ML estimates for known or invented materials (not calculations).

Calculations on AgSb2PbO6 in R3 with ML-r2SCAN yield a phonon cutoff frequency of 638 cm-1.

Calculations on melt-quenched amorphous Sb23Te25Se52 (at.%) with ML-r2SCAN+rVV10 (remark: a learned potential made the glass) yield an average coordination number of 2.4.

With ML-r2SCAN+U, we obtain for TaCa2AsO6 in P21/m an incompressibility K of 100 GPa.

Calculations on the cadmium zirconium fluoride CdZrF6 in R-3 with ML-r2SCAN yield a vib. free energy (50 K) of 45.3 meV/atom.